CsPtO (space group No. 139), (100) slab; ML-r2SCAN meta-GGA; ionization potential (IP) 2.2 eV
Ca₂ZrO₄ (space group No. 12), (111̄) slab; ML-r2SCAN meta-GGA; ionization potential (IP) 4.9 eV
CaAlZrN₃ (space group No. 4), (001) slab; ML-r2SCAN meta-GGA; ionization potential (IP) 4.3 eV
ZnTiNb₂O₈ (space group No. 15), (010) slab; ML-r2SCAN meta-GGA; ionization potential (IP) 7.8 eV
HfF₄ (space group No. 15), (511̄) slab; ML-r2SCAN meta-GGA; ionization potential (IP) 10.2 eV
YTaF8 (space group P-1), (21-2) surface; ML-r2SCAN+rVV10; ionization potential (IP) 10.0 eV
C₁₁H₁₃NO₃ (space group No. 4), (111) slab; ML-r2SCAN meta-GGA; ionization potential (IP) 5.6 eV
Li2InAlTe4 (space group Pc), (010) surface; ML-r2SCAN+rVV10; ionization potential (IP) 5.7 eV
Sc₂Mn₂Te₂S₃ (space group No. 2), (1̄21) slab; ML-r2SCAN+rVV10; ionization potential (IP) 5.2 eV
PbGeS₂ (space group No. 26), (110) slab; ML-r2SCAN+rVV10; ionization potential (IP) 4.9 eV
SrY₂PdO₆ (space group No. 14), (001) slab; ML-r2SCAN+rVV10; ionization potential (IP) 3.8 eV
Bi₆WO₁₂ (space group No. 4), (001) slab; ML-r2SCAN meta-GGA; ionization potential (IP) 5.7 eV
LaBO3 (space group P21/m), (001) surface; ML-r2SCAN meta-GGA; ionization potential (IP) 6.0 eV
BaSrSnS₄ (space group No. 11), (101) slab; ML-r2SCAN+rVV10; ionization potential (IP) 5.1 eV
YVIr₂Sb₂ (space group No. 31), (101) slab; ML-r2SCAN meta-GGA; ionization potential (IP) 3.9 eV
CsAlO2 (space group P63/mmc), (11-21) surface; ML-r2SCAN meta-GGA; ionization potential (IP) 3.3 eV